Machine-learning estimates, not calculations

Formula  Theory  Remark  Result
Fm-3m NiSi2(111) on Im-3m Ta(100)  ML-predicted r2SCAN+rVV10  -  interface separation energy 4.21 J/m2
Pm(0001) on a TbTe(100) substrate  ML-predicted r2SCAN+rVV10  -  interface separation energy 1.66 J/m2
MoP(0001) on a CuAu3(100) substrate  ML-predicted r2SCAN+rVV10  -  interface separation energy 4.02 J/m2
Zr(0001) on VSi-terminated V3Si(001) (A15 structure)  ML-predicted r2SCAN+rVV10  this method has passed no lab check, and failed one on pairs that react  work of interfacial separation per unit area 4.23 J/m2
P63/mmc Re(0001) on P-62m Pd2Ge(11-21)  ML-predicted r2SCAN+rVV10  -  interface separation energy 3.93 J/m2
P4/mmm MnPt(110) on Pnma Ni2Si(001)  ML-predicted r2SCAN+rVV10  -  interface separation energy 3.75 J/m2
P-3m1 TiTe2(0001) on R-3m RbLaO2(0001)  ML-predicted r2SCAN+rVV10  this method failed a lab check: work of separation  interface separation energy 0.37 J/m2
MgS(100) on a Sr2In2O5(100) substrate  ML-predicted r2SCAN+rVV10  -  interface separation energy 1.53 J/m2
TaB(111) on a MnF2(101) substrate  ML-predicted r2SCAN+rVV10  this method failed a lab check: work of separation  interface separation energy 1.77 J/m2
BP(111)B on a Cu2HgSiS4(010) substrate  ML-predicted r2SCAN+rVV10  -  interface separation energy 0.69 J/m2
Ca(001) on N-terminated TaN(0001) (tungsten carbide structure)  ML-predicted r2SCAN+rVV10  this method has passed no lab check, and failed one on pairs that react  work of interfacial separation per unit area 4.12 J/m2
Ti2N(210) on a NiS(02-21) substrate  ML-predicted r2SCAN+rVV10  -  interface separation energy 3.77 J/m2
MnIr(110) on a cubic C(100) substrate  ML-predicted r2SCAN+rVV10  this method failed a lab check: work of separation  interface separation energy 5.5 J/m2
YGe3(010) on a Ru(10-10) substrate  ML-predicted r2SCAN+rVV10  -  interface separation energy 4.71 J/m2
perovskite CaSnO3(010) on a Cs2S(001) substrate  ML-predicted r2SCAN+rVV10  -  interface separation energy 0.66 J/m2
TiAlN2(110) [rock salt (100)] on an YbHg(100) substrate  ML-predicted r2SCAN+rVV10  -  interface separation energy 1.3 J/m2
As(0001) on a Zr3AlN(021) substrate  ML-predicted r2SCAN+rVV10  -  interface separation energy 2 J/m2
TiIr3(100) on a ZnAl2Se4(100) substrate  ML-predicted r2SCAN+rVV10  this method failed a lab check: work of separation  interface separation energy 2.34 J/m2
Nb2C(100) on a ferroelectric orthorhombic HfO2(110) substrate  ML-predicted r2SCAN+rVV10  this method failed a lab check: work of separation  interface separation energy 3.38 J/m2
Zr2Ni(101) on a NiTe2(0001) substrate  ML-predicted r2SCAN+rVV10  -  interface separation energy 2.68 J/m2
hexagonal C(0001) on a ZrRh3(110) substrate  ML-predicted r2SCAN+rVV10  -  interface separation energy 1.3 J/m2
Rh(001) on Nb-terminated Nb2AlC(0001) (211 MAX structure)  ML-predicted r2SCAN+rVV10  this method has passed no lab check, and failed one on pairs that react  work of interfacial separation per unit area 6.5 J/m2
Pm-3m NiAl(110) on P-3m1 ThCu2P2(10-11)  ML-predicted r2SCAN+rVV10  this method failed a lab check: work of separation  interface separation energy 1.67 J/m2
F-43m AlAs(110) on I-42m Ag2ZnSnS4(103)  ML-predicted r2SCAN+rVV10  -  interface separation energy 1.07 J/m2